Estimated by a model fitted to DFT

- Cmcm TiSi2(010) on C2/c Ta2O5(111): surrogate r²SCAN+rVV10 (remark: this method failed a lab check: work of separation) W_sep 1.9 J m-2
- film of α-W(110) on tetragonal PrSF(001): surrogate r²SCAN+rVV10 (remark: this method failed a lab check: work of separation) W_sep 1.9 J m-2
- P42/mnm MgH2(100) on Pbcn CaB2O4(001): surrogate r²SCAN+rVV10 W_sep 0.4 J m-2
- P6/mmm CoSn(10-10) on P63/mmc WB2(0001): surrogate r²SCAN+rVV10 W_sep 4.4 J m-2